Machine-learning estimates, not calculations

compound & symmetry & system & theory & remark & result \\
\hline
2H-aluminum nitride & - & Ta-Y pair (Ta_Al–Y_Al) & ML-predicted HSE06 hybrid DFT & shallow levels aren't counted & donor level (+/0) above E_v 4.25 eV \\
ferroelectric orthorhombic hafnia & - & Lu-Lu pair (Lu_Hf–Lu_Hf) & estimated HSE06 hybrid DFT & shallow levels aren't counted & double donor level (2+/+) above E_v 0.38 eV \\
A-lanthana & - & As-Na pair (As_La–Na_La) & surrogate HSE06 hybrid DFT & shallow levels aren't counted & transition level (2+/0) above E_v 1.04 eV \\
4H-SiC & P63mc & Cl on C's site next to S on C's site & estimated HSE06 hybrid DFT & shallow levels aren't counted & acceptor level (0/-) above E_v 3.02 eV \\
alpha-quartz silica & - & Ba-Fe pair (Ba_Si–Fe_i) & ML-HSE06 hybrid DFT & shallow levels aren't counted & donor level (+/0) above E_v 2.54 eV \\
m-zirconium dioxide & - & Be-O pair (Be_Zr–O_i) & ML-estimated HSE06 hybrid DFT & shallow levels aren't counted & transition level (2-/4-) above E_v 2.97 eV \\
alpha-aluminum oxide & R-3c & O-H pair (O_Al–H_i) & ML-estimated HSE06 hybrid DFT & shallow levels aren't counted & transition level (4-/5-) above E_v 7.74 eV \\
cubic diamond (carbon) & - & B-Ni pair (B_C–Ni_i) & ML-estimated HSE06 hybrid DFT & shallow levels aren't counted & acceptor level (0/-) above E_v 3.59 eV \\